Estimates, from a fitted model

ML-estimated average atomic volume (Zr₂₉H₂₂F₂K₄O): 14.47 Å³

ML-estimated volume modulus (CrSrSi₃): 80 gigapascals

ML-estimated static dielectric constant (Nd₂Se₂O): 22

ML-estimated fundamental gap (Ga₁.₇As₀.₃Se₀.₃): 0.96 eV

ML-estimated static dielectric constant (Pb₂SiCl₂O₃): 36

ML-estimated fundamental gap (Sr₀.₈₅Ba₀.₁₅AgN): 1.08 eV

ML-estimated fundamental gap (Ge₃Os₁.₉₄Ru₀.₀₆ [Pbcn]): 0.61 eV

ML-estimated Poisson's ratio (Ti3Si0.84Ge0.16C2): 0.19

ML-estimated fundamental gap (BaTi₀.₈₇Zr₀.₁₃O₃): 3.44 eV

ML-estimated fundamental gap (Sn₇Sc₃Ag₃Se₂₀): 1.00 eV

ML-estimated fundamental gap (Co0.52Cu0.48TiO3): 2.20 eV

ML-estimated total thermal conductivity (ZnAg₂GeSe₄): 0.48 W/(m K)

ML-estimated elastic constant C44 (BTiPd): 130 GPa

ML-estimated volume modulus (Cu₀.₀₆Ni₀.₉₄): 190 gigapascals

ML-estimated lattice thermal conductivity (P4/nmm KRbS): 1.27 W m⁻¹ K⁻¹

ML-estimated average atomic volume (Sr3GeS5): 26.0 Å³